Machine-learning estimates, not calculations

| Crystal | System | Functional | Remark | Result |
|---|---|---|---|---|
| rhombohedral LaAlO3 | Be on La's site next to interstitial Be | surrogate HSE06 | shallow levels aren't counted | thermodynamic charge transition level (+3/+1) from the valence band 0.27 eV |
| cubic Y2O3 | Ge on the Y sublattice paired with an extra K atom between lattice sites at nearest-neighbour distance | estimated HSE06 | shallow levels aren't counted | E(+2/0) − E_VBM 3.41 eV |